formula, symmetry, theory, static dielectric constant
LaAlS₃, No. 40, ML-r2SCAN and r2SCAN+rVV10, 12.0
PtSbSc, No. 198, ML-r2SCAN meta-GGA, 23.6
Y₃AgSnSe₇, No. 173, ML-r2SCAN meta-GGA, 17.5
Sr4Tl2Co3WO13, Cmm2, ML-r2SCAN0, 21.4
Zn₆PdO₈, No. 225, ML-r2SCAN meta-GGA, 15.8
C₂₁H₁₂OS₂, No. 13, ML-r2SCAN and r2SCAN+rVV10, 4.55
Ca₂In₂O₅, No. 62, ML-r2SCAN meta-GGA, 12.8
NdSF, P4/nmm, ML-r2SCAN meta-GGA, 15.1